The following values are all machine-learning estimates of the named functional's results, rather than calculations or measurements. Some random noise has been added.

The ML-predicted HSE06 number for the pair binding energy (energy of the isolated neutral defects minus that of the neutral pair) of a pair of adjacent defects in zinc-blende GaP comprising a single P vacancy and substitutional Co on the Ga site is 0.8 eV.
Note that the ML-predicted HSE06 neutral complex binding energy for Sc at an interstitial site next to Bi on the Sb sublattice in zinc-blende GaSb is 0.3 eV.
With exchange and correlation described by ML-predicted HSE06, the binding energy for the nearest-neighbour pair of an interstitial B atom and one Hf atom in place of a host Si atom in 3C-SiC (remark: all defects neutral) is 0.9 eV.
For a defect pair in bixbyite In2O3 with substitutional C on the O site next to Pd at an interstitial site, the pair dissociation energy (energy needed to split the neutral pair into isolated neutral defects) expected from ML-predicted HSE06 is 2.7 eV.
Within the ML-predicted HSE06 approximation, the binding energy (drop in energy from two distant neutral defects to one neutral pair) for the Pd interstitial and substitutional Zr on the Ga site on neighbouring sites in β-Ga2O3 takes the value 0.82 eV.
For the neutral complex binding energy for F substituting for O and the Cu interstitial in adjacent positions in the rutile GeO2 lattice, the ML-predicted HSE06 value is -0.04 eV.
The value we adopt for the ML-predicted HSE06 neutral-state binding energy of an added Sc atom on top of the layer directly beside substitutional S on the Se site in monolayer MoSe2 is 1.21 eV.
Within ML-predicted HSE06, the association energy (energy released on pairing, with all species neutral) for a single Zr atom replacing Sn and an interstitial B atom on neighbouring sites in SnO (P4/nmm) comes to -0.01 eV.
In the case of C containing interstitial Ni and a substitutional As atom as nearest neighbours, the binding energy (cost of moving the two defects far apart, all species neutral) from ML-predicted HSE06 is about 2.03 eV.
In ML-predicted HSE06, the binding energy (neutral pair relative to its separate neutral parts, positive if bound) associated with monoclinic ZrO2 with one Na atom in an interstitial position sitting right next to the Ag interstitial is about 0.7 eV.
Our ML-predicted HSE06 estimate of the binding energy (cost of moving the two defects far apart, all species neutral) for bixbyite Y2O3 with a single P atom replacing Y sitting right next to an extra Ru atom between lattice sites is about 3.55 eV.
Result for the Zr_i defect as a nearest neighbour of Ni substituting for In in InP (F-43m), ML-predicted HSE06 level, binding energy (separated minus paired, all defects neutral): about 1.87 eV.
As for the first-neighbour pair formed by Cu at an interstitial site and one Ga atom in place of a host N atom in Si2N2O (Cmc21), the neutral-pair binding energy with ML-predicted HSE06 comes out at about 4.2 eV.
Result for an empty Be lattice site adjacent to one Ag atom in an interstitial position in wurtzite BeO, ML-predicted HSE06 level, neutral binding energy (referenced to the two isolated neutral defects, positive if pairing is favoured): 11.50 eV.
Our ML-predicted HSE06 estimate of the binding energy (neutral pair relative to its separate neutral parts, positive if bound) for Sb occupying one O site with a single B atom replacing Ce as its nearest neighbour in CeO2 is 4.4 eV.
Applied to a defect pair in crystalline InGaZnO4, with Ga and Zn ordered in rows with a single Li atom replacing Zn next to La on the Zn sublattice, ML-predicted HSE06 gives the neutral-pair binding energy as 3.28 eV.
